Estimates, from a fitted model

# ML-estimated melting point [K]; ML-estimated highest phonon frequency [cm⁻¹]
KZnI3 is 626 199
CsCr2I7 is 769 236
Fe2NF is 1429 599
I3N is 306 793
Nb5Si2 is 2435 372
CuSb(PSe3)2 is 738 452
Zn2Pt is 1234 206
Y0.93Sc0.07N is 2819 392
Fe1.82Pd0.18O3 is 1649 671
K3LaI6 is 825 151
CdHI is 492 1344
Cr3Bi2SeO is 1189 465
Na2S3 is 624 473
PtNF is 856 939
LaTl2Cl5 is 821 208
MgAl2GeO6 is 1925 859
K6Na3Ta3Ga2F30 is 814 642
YbGe2 is 1291 224
Ga2Rh is 1217 263
LaRuBi is 1621 210
NbRu2 is 2174 265
Ni5P3 is 1393 419
B2SiO5 is 1151 1401
LiSbSe is 857 308